Estimated by a model fitted to DFT

Formula; Theory; Remark; Ideal work of separation (W_sep) [J m-2]
WC-type ZrTe(101̄1)/rhombohedral Al₂O₃(011̄2) junction; ML-predicted r2SCAN+rVV10; this method failed a lab check: work of separation; 1.24
P63/mmc Mg(0001) on Fd-3m ZrMo2(111); ML-predicted r2SCAN+rVV10; -; 3.3
P6422 TaSi2(0001) on Fm-3m Fe3Al(100); ML-predicted r2SCAN+rVV10; -; 4.56
trigonal PtSe₂(0001)/cubic K₂PtCl₆(110) junction; ML-predicted r2SCAN+rVV10; this method failed a lab check: work of separation; 0.17
tetragonal BaTe₂(112)/spinel ZnAl₂S₄(110) junction; ML-predicted r2SCAN+rVV10; -; 0.55
perovskite Ti₃AlC(100)/L12 ThRh₃(100) junction; ML-predicted r2SCAN+rVV10; -; 6.71
Pnma SnSe(100) on R-3m MgB9N(0001); ML-predicted r2SCAN+rVV10; -; 0.7
hexagonal Nb₂GaC(0001)/rhombohedral MgPSe₃(0001) junction; ML-predicted r2SCAN+rVV10; this method failed a lab check: work of separation; 3.52